{"formula": "Cs4Ag2BiSb", "sg": "Amm2, #38", "case": "V_Sb defect", "xc": "ML-HSE06", "remark": "further charges may be stable", "acceptor ionization energy (0/1-) [eV]": 1.60}
{"formula": "Ti2VO (10-17)", "sg": "R-3m, #166", "xc": "ML-r2SCAN+rVV10", "electron work function [eV]": 3.70}
{"formula": "amorphous Se91Na9 oxide", "xc": "ML-r2SCAN+rVV10", "remark": "a learned potential made the glass", "Young's modulus [GPa]": 35.1}
{"formula": "MgBeS2", "sg": "Pmc21, #26", "xc": "ML-r2SCANh", "remark": "without LO-TO splitting", "top zone-centre optical mode [1/cm]": 559}
{"formula": "Ag4Zn2Al", "sg": "Cmmm, #65", "xc": "ML-r²SCAN", "plasma energy ħω_p [eV]": 6.93}
{"formula": "AgInTiS3", "sg": "P21/m, #11", "xc": "ML-HSE06", "predicted VBM–CBM gap [eV]": 0.74}
{"formula": "PbGe7O16", "sg": "Pmmm", "case": "(013) surface", "xc": "ML-r²SCAN", "surface energy σ [J m-2]": 1.14}
{"formula": "Te3H16C3N8O4", "sg": "P21/c, #14", "xc": "ML-HSE06", "predicted VBM–CBM gap [eV]": 3.32}
{"formula": "Hf4Zr6Ga3Sb3 (30-32)", "sg": "P-62m, #189", "xc": "ML-r2SCAN+rVV10", "electron work function [eV]": 3.97}
{"formula": "K5Y2Si4O13F", "sg": "P21/m, #11", "case": "H_i defect, at the allowed chemical potentials that minimize its formation energy", "xc": "ML-r2SCAN with HSE06 band edges", "remark": "further charges may be stable", "E_form (EF at midgap) [eV]": 1.32}
{"formula": "K4LiTl4RuCl14", "sg": "I-4, #82", "xc": "ML-r2SCAN+rVV10", "mh* [m₀]": 5.0}
{"formula": "C12H16Cs2MgN12O16", "sg": "C2/m, #12", "xc": "ML-r2SCAN+rVV10", "mh* [m₀]": 17.7}
{"formula": "BaSc12Al6N9", "sg": "P-31m", "xc": "ML-r²SCAN", "ΔHf [eV/atom]": -1.45}
{"formula": "K6Na3Er2Tl6Cl27", "sg": "I4mm, #107", "xc": "ML-r2SCAN+rVV10", "ΔHf [eV/atom]": -1.84}
{"formula": "LiTaO3 (10−10) covered by Pt (001)", "xc": "ML-r2SCAN+rVV10 with HSE06 band edges", "n-type Schottky barrier [eV]": 2.17}
{"formula": "Y3CuGeSe7", "sg": "P63, #173", "case": "Cu_Y defect", "xc": "ML-HSE06", "remark": "further charges may be stable", "ε(1+/0) − Ev [eV]": 0.04}